# Properties predicted by machine learning for real and hypothetical materials (not simulated directly)

Within ML-r2SCAN, Gd2Mg2O5 [Pnma] is found to have a hole effective mass of 1.85 mₑ.
The point defect La_Ba in Ba₂SrO₃ [Immm, No. 71] was studied in ML-HSE06 (remark: further charges may be stable), where its ε(+/0) − Ev equals 3.60 eV.
The (310) face of LiCuF₄ [C2/c, No. 15] was studied in ML-r2SCAN, where its surface formation energy equals 0.38 J/m2.
non-crystalline 42.2TiO₂·20.5Ta₂O₅·37.3GeO₂ was studied in ML-r²SCAN+rVV10 (remark: a learned potential made the glass), where its energy of formation equals -2.71 eV per atom.